{"compound": "junction between AlAsSb (Sb fraction 0.0625) and In₀.₁₂₅Al₀.₃₇₅Ga₀.₅As₀.₄₃₇₅P₀.₅₆₂₅ (substrate: InP(001))", "method": "ML-HSE06 + spin-orbit coupling", "remark": "this method failed a lab check", "valence-band edge of AlAs₀.₉₃₇₅Sb₀.₀₆₂₅ above that of In₀.₁₂₅Al₀.₃₇₅Ga₀.₅As₀.₄₃₇₅P₀.₅₆₂₅ [eV]": -0.12}
{"compound": "junction between GaAs and InGaP (In fraction 0.75) (substrate: GaAs(110))", "method": "ML-HSE06 + spin-orbit coupling", "remark": "this method failed a lab check", "valence-band edge of GaAs above that of In₀.₇₅Ga₀.₂₅P [eV]": 0.32}
{"compound": "junction between GaN and MgZnO (Mg fraction 0.0625) (substrate: ZnO(0001))", "method": "ML-HSE06 + spin-orbit coupling", "remark": "this method failed a lab check", "valence-band edge of GaN above that of Mg₀.₀₆₂₅Zn₀.₉₃₇₅O [eV]": 0.03}
{"compound": "junction between GeSn (Sn fraction 0.125) and ZnSe (substrate: GaAs(001))", "method": "ML-HSE06 + spin-orbit coupling", "remark": "this method failed a lab check", "valence-band edge of Ge₀.₈₇₅Sn₀.₁₂₅ above that of ZnSe [eV]": 1.74}
{"compound": "junction between InAs and InGaAs (In fraction 0.5) (substrate: In₀.₃₇₅Al₀.₆₂₅As(001))", "method": "ML-HSE06 + spin-orbit coupling", "remark": "this method failed a lab check", "valence-band edge of InAs above that of In₀.₅Ga₀.₅As [eV]": 0.17}
{"compound": "junction between AlGaAs (Al fraction 0.3125) and InGaP (In fraction 0.6875) (substrate: In₀.₆₈₇₅Ga₀.₃₁₂₅P(001))", "method": "ML-HSE06 + spin-orbit coupling", "remark": "this method failed a lab check", "valence-band edge of Al₀.₃₁₂₅Ga₀.₆₈₇₅As above that of In₀.₆₈₇₅Ga₀.₃₁₂₅P [eV]": 0.33}
{"compound": "junction between InAs₀.₃₇₅P₀.₃₁₂₅Sb₀.₃₁₂₅ and In₀.₀₆₂₅Al₀.₇₅Ga₀.₁₈₇₅Sb (substrate: GaSb(001))", "method": "ML-HSE06 + spin-orbit coupling", "remark": "this method failed a lab check", "valence-band edge of InAs₀.₃₇₅P₀.₃₁₂₅Sb₀.₃₁₂₅ above that of In₀.₀₆₂₅Al₀.₇₅Ga₀.₁₈₇₅Sb [eV]": -0.09}
{"compound": "In0.125Ga0.875As0.1875Sb0.8125/ZnTe on CdSe(001)", "method": "ML-HSE06 + spin-orbit coupling", "remark": "this method failed a lab check", "valence-band edge of In₀.₁₂₅Ga₀.₈₇₅As₀.₁₈₇₅Sb₀.₈₁₂₅ above that of ZnTe [eV]": 0.69}
{"compound": "In0.3125Ga0.6875Sb/AlAs0.9375Sb0.0625 on InP(001)", "method": "ML-HSE06 + spin-orbit coupling", "remark": "this method failed a lab check", "valence-band edge of In₀.₃₁₂₅Ga₀.₆₈₇₅Sb above that of AlAs₀.₉₃₇₅Sb₀.₀₆₂₅ [eV]": 1.30}
{"compound": "In0.3125Ga0.6875As/Al0.5Ga0.5As0.4375Sb0.5625 on InP(001)", "method": "ML-HSE06 + spin-orbit coupling", "remark": "this method failed a lab check", "valence-band edge of In₀.₃₁₂₅Ga₀.₆₈₇₅As above that of Al₀.₅Ga₀.₅As₀.₄₃₇₅Sb₀.₅₆₂₅ [eV]": -0.16}
{"compound": "junction between In₀.₃₇₅Al₀.₆₂₅As₀.₅₆₂₅P₀.₄₃₇₅ and In₀.₆₂₅Ga₀.₃₇₅As₀.₈₇₅Sb₀.₁₂₅ (substrate: InP₀.₈₇₅Sb₀.₁₂₅(001))", "method": "ML-HSE06 + spin-orbit coupling", "remark": "this method failed a lab check", "valence-band edge of In₀.₃₇₅Al₀.₆₂₅As₀.₅₆₂₅P₀.₄₃₇₅ above that of In₀.₆₂₅Ga₀.₃₇₅As₀.₈₇₅Sb₀.₁₂₅ [eV]": -0.46}
{"compound": "junction between InGaAs (In fraction 0.4375) and ZnMgSe (Zn fraction 0.6875) (substrate: GaAs(001))", "method": "ML-HSE06 + spin-orbit coupling", "remark": "this method failed a lab check", "valence-band edge of In₀.₄₃₇₅Ga₀.₅₆₂₅As above that of Zn₀.₆₈₇₅Mg₀.₃₁₂₅Se [eV]": 1.30}
{"compound": "junction between Ge and HgZnSe (Hg fraction 0.0625) (substrate: Al₀.₉₃₇₅Ga₀.₀₆₂₅As(110))", "method": "ML-HSE06 + spin-orbit coupling", "remark": "this method failed a lab check", "valence-band edge of Ge above that of Hg₀.₀₆₂₅Zn₀.₉₃₇₅Se [eV]": 1.42}
{"compound": "junction between InGaSb (In fraction 0.3125) and In₀.₈₇₅Al₀.₀₆₂₅Ga₀.₀₆₂₅Sb (substrate: InSb(001))", "method": "ML-HSE06 + spin-orbit coupling", "remark": "this method failed a lab check", "valence-band edge of In₀.₃₁₂₅Ga₀.₆₈₇₅Sb above that of In₀.₈₇₅Al₀.₀₆₂₅Ga₀.₀₆₂₅Sb [eV]": 0.20}
{"compound": "junction between GaAs and Al₀.₂₅Ga₀.₇₅As₀.₀₆₂₅P₀.₉₃₇₅ (substrate: ZnSe(001))", "method": "ML-HSE06 + spin-orbit coupling", "remark": "this method failed a lab check", "valence-band edge of GaAs above that of Al₀.₂₅Ga₀.₇₅As₀.₀₆₂₅P₀.₉₃₇₅ [eV]": 0.44}
{"compound": "junction between In₀.₈₁₂₅Al₀.₁₂₅Ga₀.₀₆₂₅As and InGaP (In fraction 0.875) (substrate: In₀.₈₇₅Al₀.₁₂₅As(001))", "method": "ML-HSE06 + spin-orbit coupling", "remark": "this method failed a lab check", "valence-band edge of In₀.₈₁₂₅Al₀.₁₂₅Ga₀.₀₆₂₅As above that of In₀.₈₇₅Ga₀.₁₂₅P [eV]": 0.19}
{"compound": "junction between In₀.₂₅Al₀.₀₆₂₅Ga₀.₆₈₇₅P and GaAsP (P fraction 0.6875) (substrate: In₀.₁₂₅Ga₀.₈₇₅As(001))", "method": "ML-HSE06 + spin-orbit coupling", "remark": "this method failed a lab check", "valence-band edge of In₀.₂₅Al₀.₀₆₂₅Ga₀.₆₈₇₅P above that of GaAs₀.₃₁₂₅P₀.₆₈₇₅ [eV]": -0.23}
{"compound": "junction between In₀.₈₁₂₅Al₀.₁₈₇₅As₀.₆₂₅P₀.₃₇₅ and InGaAs (In fraction 0.5) (substrate: InP(001))", "method": "ML-HSE06 + spin-orbit coupling", "remark": "this method failed a lab check", "valence-band edge of In₀.₈₁₂₅Al₀.₁₈₇₅As₀.₆₂₅P₀.₃₇₅ above that of In₀.₅Ga₀.₅As [eV]": -0.22}
{"compound": "junction between GaAsP (P fraction 0.9375) and In₀.₄₃₇₅Al₀.₁₂₅Ga₀.₄₃₇₅As (substrate: GaAs(001))", "method": "ML-HSE06 + spin-orbit coupling", "remark": "this method failed a lab check", "valence-band edge of GaAs₀.₀₆₂₅P₀.₉₃₇₅ above that of In₀.₄₃₇₅Al₀.₁₂₅Ga₀.₄₃₇₅As [eV]": -0.35}
{"compound": "junction between AlGaAs (Al fraction 0.8125) and InP (substrate: AlAs₀.₅P₀.₅(110))", "method": "ML-HSE06 + spin-orbit coupling", "remark": "this method failed a lab check", "valence-band edge of Al₀.₈₁₂₅Ga₀.₁₈₇₅As above that of InP [eV]": -0.21}
{"compound": "junction between In₀.₅₆₂₅Al₀.₂₅Ga₀.₁₈₇₅As and InAlAs (In fraction 0.75) (substrate: In₀.₇₅Al₀.₂₅As(110))", "method": "ML-HSE06 + spin-orbit coupling", "remark": "this method failed a lab check", "valence-band edge of In₀.₅₆₂₅Al₀.₂₅Ga₀.₁₈₇₅As above that of In₀.₇₅Al₀.₂₅As [eV]": 0.03}
{"compound": "junction between Al₀.₁₈₇₅Ga₀.₈₁₂₅As₀.₈₁₂₅P₀.₁₈₇₅ and AlGaAs (Al fraction 0.3125) (substrate: In₀.₁₂₅Ga₀.₈₇₅Sb(110))", "method": "ML-HSE06 + spin-orbit coupling", "remark": "this method failed a lab check", "valence-band edge of Al₀.₁₈₇₅Ga₀.₈₁₂₅As₀.₈₁₂₅P₀.₁₈₇₅ above that of Al₀.₃₁₂₅Ga₀.₆₈₇₅As [eV]": 0.04}
{"compound": "In0.6875Al0.3125As0.6875Sb0.3125/Al0.5625Ga0.4375Sb on GaSb(001)", "method": "ML-HSE06 + spin-orbit coupling", "remark": "this method failed a lab check", "valence-band edge of In₀.₆₈₇₅Al₀.₃₁₂₅As₀.₆₈₇₅Sb₀.₃₁₂₅ above that of Al₀.₅₆₂₅Ga₀.₄₃₇₅Sb [eV]": -0.23}
{"compound": "junction between GaAsSb (Sb fraction 0.9375) and InAlAs (In fraction 0.875) (substrate: GaSb(110))", "method": "ML-HSE06 + spin-orbit coupling", "remark": "this method failed a lab check", "valence-band edge of GaAs₀.₀₆₂₅Sb₀.₉₃₇₅ above that of In₀.₈₇₅Al₀.₁₂₅As [eV]": 0.62}